Output of a DFT surrogate for materials that may not exist

With ML-r2SCAN, we obtain for orthorhombic Au5FeLa5RhV6 (Immm) a bulk modulus K of 83 GPa. Calculations on Ba4NiOs2O12 (P4/mmm) with ML-r²SCAN+U yield a bulk modulus K of 114 GPa. With ML-r2SCAN, we obtain for tetragonal Mn2NpSi2 (I4/mmm) a bulk modulus K of 94 GPa. Calculations on monoclinic As7Cd2Sb (P21/c) with ML-r2SCAN yield a bulk modulus K of 39 GPa. Calculations on orthorhombic RhW31 (Fddd) with ML-r2SCAN yield a bulk modulus K of 326 GPa. Calculations on orthorhombic Nb2S6Te3W (Pmc21) with ML-r²SCAN+U+rVV10 yield a bulk modulus K of 39 GPa. With ML-r2SCAN, we obtain for monoclinic Ca2GaIn3Pt2 (Cm) a bulk modulus K of 73 GPa. With ML-r2SCAN, we obtain for tetragonal F5Li2NaPd (P4/mbm) a bulk modulus K of 59 GPa.